These notes report only estimates from a machine-learned model of what the named methods would give, not calculations or measurements. Some random noise has been added.

[ML-estimated HSE06] The binding energy (drop in energy from two distant neutral defects to one neutral pair) for Al2O3 (R-3c) with interstitial W sitting right next to the H-on-O substitution is 3.81 eV.
For a complex of Nb substituting for Zn and a vacancy on the Te sublattice at nearest-neighbour separation in ZnTe (remark: all defects neutral), the ML-estimated HSE06 defect-defect binding energy is 0.9 eV.
Question: For one Ba atom in place of a host Ca atom and vanadium substituting for Ca on neighbouring sites in CaF2 (remark: all defects neutral), what is the defect-defect binding energy in ML-estimated HSE06? Answer: 1.3 eV.
Going by ML-estimated HSE06, the pair binding energy for Al on the Hf sublattice next to an extra Au atom between lattice sites in Hf0.5Zr0.5O2 in hafnia's polar orthorhombic form, with Hf and Zr in alternate (001) planes (remark: all defects neutral) should be 2.7 eV.
For the association energy (energy released on pairing, with all species neutral) of the nearest-neighbour configuration of a single Zr interstitial and As substituting for C in 3C-SiC, ML-estimated HSE06 yields 0.28 eV.
For interstitial Zr as a nearest neighbour of Na at a site normally held by Ge in quartz-type GeO2, we find the ML-estimated HSE06 association energy (energy released on pairing, with all species neutral) to be 8.29 eV.
Property: complex binding energy (sum of the two neutral formation energies minus that of the neutral pair); system: As substituting for O directly beside the H_O substitutional defect in SnO2 (P42/mnm); ML-estimated HSE06 value: about 0.6 eV.
Going by ML-estimated HSE06, the pair dissociation energy (energy needed to split the neutral pair into isolated neutral defects) for the first-neighbour pair formed by one Cr atom in place of a host B atom and the Ru_i defect in zinc-blende BAs should be 2.1 eV.
If you need the pair binding energy (energy of the isolated neutral defects minus that of the neutral pair) for a defect pair in C (Fd-3m) with one Hf atom in an interstitial position next to the Mg_C substitutional defect, ML-estimated HSE06 gives 9.3 eV.
For the defect-pair binding energy (all species neutral, positive for attraction) of S at a site normally held by Te and Li on the Cd sublattice side by side in CdTe (F-43m), ML-estimated HSE06 yields about 0.0 eV.
For the 1NN complex of a single Ti interstitial with As substituting for Be in BeO (P63mc) (remark: all defects neutral), we find the ML-estimated HSE06 defect-defect binding energy to be 1.3 eV.
In the ML-estimated HSE06 description of an extra Na atom between lattice sites in the first coordination shell of interstitial Co in zinc-blende InP, the pair binding energy (energy of the isolated neutral defects minus that of the neutral pair) is 0.97 eV.
For the Ni_i defect adjacent to a single Ru interstitial in CaF2 (Fm-3m), the binding energy (separated minus paired, all defects neutral) expected from ML-estimated HSE06 is about 0.6 eV.
